1. Ni5CoS4 [P3_1]: ML-r2SCAN meta-GGA ωp 1.96 eV
2. amorphous SiO2-MgO-La2O3 (41.5 mol% MgO and 6.4 mol% La2O3, balance SiO2): an ML model of a learned potential dens. 3.18 g/cm³
3. LiUI4 [C2/m]: ML-r2SCAN+rVV10 formation energy from the elements -1.28 eV per atom
4. FeGaO3 [P-1]: ML-r2SCAN+U optical permittivity ε_opt 4.64
5. Zn8PtC11N18 [P63/mmc], (11-20) surface, from the bulk band edges: ML-r2SCAN meta-GGA VBM depth below vacuum 5.88 eV
6. Sr2SnS4(010) on a LaRhO3(100) substrate: ML-r2SCAN+rVV10 with HSE06 band edges VBO (film − the substrate) -0.63 eV
7. RbK3Cl4 [Cmmm]: ML-r2SCAN+rVV10 effective mass of a hole (m*h) 3.5 m0
8. amorphous La2O3-SiO2-HfO2 (37.9 mol% La2O3 and 13.8 mol% HfO2, balance SiO2): ML-r2SCAN+rVV10 (remark: a learned potential made the glass) formation energy E_f -3.54 eV per atom
9. MgSe/Zn0.125Cd0.5625Mg0.3125Se heterostructure, pseudomorphic on InP(001): ML-HSE06 with spin–orbit coupling (remark: this method failed a lab check) VBO (first layer − the second layer) -0.66 eV
10. ScSb(100) contact on Al2Ge2O7(100): ML-r2SCAN+rVV10 with HSE06 band edges (remark: this method failed a lab check) barrier height ΦBn 1.51 eV
11. film of CdCl2(0001) on SrCuAs(0001): ML-r2SCAN+rVV10 (remark: this method failed a lab check) W_sep 0.79 J/m^2
12. bcc W, single silicon impurity atom: ML-r2SCAN meta-GGA solution energy relative to the elemental solute 0.53 eV
13. SiAs6P6H4C6 [Pna21]: ML-r2SCAN+rVV10 bulk elastic modulus 28.9 GPa
14. W2Rh7 [P-31m]: ML-r2SCAN meta-GGA ωp 4.78 eV
15. BaSrAl14 [P4/m]: ML-r2SCAN meta-GGA orientation-averaged linear expansion coefficient α(300 K) 16.3 ×10⁻⁶ K⁻¹
16. amorphous SiO2-Ta2O5-TiO2 (32.5 mol% TiO2 and 20.5 mol% Ta2O5, balance SiO2): ML-r2SCAN meta-GGA (remark: a learned potential made the glass) energy of formation -2.92 eV per atom
17. Cu2F5 [P-1], neutral Cu vacancy, Cu-rich: ML-r2SCAN meta-GGA E_form 5.16 eV
18. La3CuSnSe7 [P6_3], substitutional N impurity at the Se site (N_Se): ML-r2SCAN+rVV10 with HSE06 band edges (remark: further charges may be stable) (0/-1) CTL above the VBM 0.47 eV
19. NbOBr2 bilayer: ML-r2SCAN+rVV10 (remark: this method failed a lab check) work of separation W_sep 0.226 J/m^2
20. film of CoAl2O4(100) on BaZrO3(100): ML-r2SCAN+rVV10 (remark: this method failed a lab check) W_sep 2.13 J/m^2
21. Ti [P63/mmc], dilute Al solute: ML-r2SCAN meta-GGA solution energy relative to the elemental solute -1.01 eV
22. InP1−xSbx (x = 0.4375)/InxAl1−xSb (x = 0.375) heterostructure, pseudomorphic on GaSb(001): ML-HSE06 with spin–orbit coupling (remark: this method failed a lab check) CBO (second layer − the first layer) 0.92 eV
23. Sc10Sn3As3 [P-62m]: ML-r2SCAN meta-GGA predicted energy gap 0.00 eV
24. SrHf0.75Ti0.25O3/La0.5Bi0.5ScO3 on GdScO3(001): an ML model of a dielectric-dependent hybrid with spin–orbit coupling (remark: this method failed a lab check) CBO (second layer − the first layer) -0.07 eV
25. Li3Mn3CrF16 [P-1]: ML-r2SCAN+U formation energy from the elements -2.89 eV per atom
26. TiC(100)/1L WSe2 junction: ML-r2SCAN+rVV10 work of adhesion W_adh for rigid separation 0.43 J/m^2
27. LuScO2I2(0 0 1) [C2/m]: ML-r2SCAN+rVV10 VBM depth below vacuum 6.31 eV
28. ZnSnF6(11-20) on a LaYO3(100) substrate, fit 2: ML-r2SCAN+rVV10 with HSE06 band edges VBO (film − the substrate) -3.14 eV
29. TaIr on InGaP2(001): ML-r2SCAN meta-GGA specific interfacial energy 0.84 J/m^2
30. Ga3Cu4Si8Ge9Au6 [Amm2]: ML-r2SCAN meta-GGA predicted energy gap 0.00 eV
31. KGa2RuO6 [Cmcm]: ML-r2SCAN+rVV10 effective mass of a hole (m*h) 4.7 m0
32. VTi on amorphous Al2O3 with 7 O/nm² between them: ML-r2SCAN meta-GGA (remark: a learned potential made the glass) work of adhesion Wad for rigid separation 2.23 J/m^2